Sn1 Te8 Zr4 (R-3m) by ML-r²SCAN → density of states at the Fermi level 0.462 per eV per atom
Cr4 Fe1 Mo5 (P4/mmm) by ML-r²SCAN → density of states at the Fermi level 0.525 per eV per atom
C1 Nb3 Pt1 (Cmcm) by ML-r²SCAN → density of states at the Fermi level 0.75 per eV per atom
Zr2Pd3Ge4 (Cmce) by ML-r²SCAN → density of states at the Fermi level 0.417 per eV per atom